Output of a DFT surrogate for possibly hypothetical materials

Formula & Space group & Functional & R2SCAN gap without the coupling [eV] \\
\hline
YGeS$_3$ & P2/m & ML-r²SCAN & 1.76 \\
SbB$_7$O$_{12}$ & P1 & ML-r²SCAN & 5.08 \\
BaTcO$_4$Cl & C2/m & ML-r²SCAN & 2.49 \\
BaAg2Cl4 & I-42d & ML-r²SCAN & 2.82 \\
Bi$_7$InTi$_6$O$_{24}$ & P1 & ML-r²SCAN & 2.87 \\
C$_7$H$_7$CaAsO$_6$ & C2/c & ML-r²SCAN & 4.09 \\
Cs$_3$Rb$_3$CaCl$_8$ & R$\bar{3}$m & ML-r²SCAN & 5.47 \\
AlCSO3F3 & P-1 & ML-r²SCAN & 5.68 \\